Sr2Cu2Ir3 (C2/m) by ML-r2SCAN meta-GGA => mean imaginary part of the interband dielectric function from 800 to 2500 nm 30.3
SrCa3Ge2 (Pmc21) by ML-r2SCAN meta-GGA => Eg (r2SCAN, no SOC) 0.68 eV
TlUO3Br (P21/m, no. 11) by ML-r²SCAN+rVV10 shifted to the HSE06 gap => photon energy at which the direct absorption coefficient reaches 10 μm⁻¹ 3.63 eV
La3Ti2Ru4Rh3Au6 (P1, no. 1) by ML-r2SCAN meta-GGA => 66 component of the elastic stiffness tensor in Voigt notation 49.6 GPa
Hf2Co9SnTe24Os3 (R3m) by ML-r²SCAN+rVV10 => ε2 at 3 eV excluding the intraband (Drude) term 13.4
Mg2GaNbO6 (I4/m), (101) surface by ML-r2SCAN meta-GGA => directionally averaged tensile surface stress -1.62 N/m
Sr2LaNiO6 (C2/m, no. 12) by ML-r²SCAN+rVV10 => maximum magnetic moment on an individual atom 0.73 Bohr magnetons
C8H9I3O2Se (P-1) by ML-r²SCAN+rVV10 shifted to the HSE06 gap => photon energy at which the direct absorption coefficient reaches 10 μm⁻¹ 2.93 eV
MgWO4(010) [P2/c]/SrO(100) [Fm-3m] interface by ML-r²SCAN+rVV10 => d_min (film–substrate) 2.08 Å
SrPdAl5 (P4/mmm) by ML-r2SCAN meta-GGA => solar absorptance αs (opaque) 37.1 %
SrIn2Sn3 (C2/m, no. 12) by ML-r2SCAN meta-GGA => density of states at the Fermi level 0.417 per eV per atom
Li7HfN4 (P42/nmc) by ML-r²SCAN+SOC => conduction band spin-splitting energy 0.0 meV